Estimates, from a fitted model

For each compound: ML-estimated Debye temperature [K]; ML-estimated thermal conductivity [W/(m K)]; ML-estimated mean atomic volume [Å³ per atom]
Al₂Rh, 467, 44, 14.7
HgS₀.₀₈Te₀.₉₂, 136, 0.8, 33
GaRh₂B₂, 438, 20, 10.9
CoFe₅Se₄Cl₄O₁₂, 305, 2.3, 15.4
SrIBi₂, 137, 10, 36
LaGeIr, 207, 4.0, 22
EuTe₀.₉₆S₀.₀₄, 188, 2.1, 35
In3Re7, 281, 17, 16.5
Zn₁₇S₁₅, 339, 21, 19.8
Cs₃FeF₆, 205, 1.1, 21
Ce₂Mn₃Ge₅, 313, 3.6, 18.5
BaSi₆S₈, 300, 1.4, 23
BaNbOsAs₂, 232, 6.5, 22
MnAg3I5, 106, 0.38, 34
SrPd2N2, 346, 8, 14.4
Ce₃Rh, 130, 1.3, 29
Cu₂.₇₆Ag₀.₂₄SbSe₄, 231, 1.8, 23
SmDyS, 252, 9, 25
Ti4Ir2S, 346, 3.8, 15.2
Mo₅B₁.₀₁Ge₁.₉₉, 470, 16, 13.8
GeSb, 218, 18, 26
NdBO₅, 394, 2.7, 12.1
Pd₂FeSn, 235, 28, 15.5
NaSi₃Pd (I4mm, tetragonal), 362, 27, 17.5